Surrogate-model predictions

ML-estimated r2SCAN+rVV10 run on Ce(111)/C(0001) (graphite type) (remark: this method failed its lab check) finished: interfacial cleavage energy = 0.6 J/m^2
ML-estimated r2SCAN+rVV10 run on P-31m Li2ZrF6(10-10) on I4/mmm Sr4P2O(101) finished: work of separation (WoS) = 0.52 J/m^2
ML-estimated r2SCAN+rVV10 run on Im-3m Na(110) on I4/mmm Pr2O2Te(101) (remark: this method failed a lab check: work of separation) finished: work of separation (WoS) = 0.57 J/m^2
ML-estimated r2SCAN+rVV10 run on tetragonal CuGaSe₂(101) on top of tetragonal TeO₂(110) finished: work of separation (WoS) = 0.7 J/m^2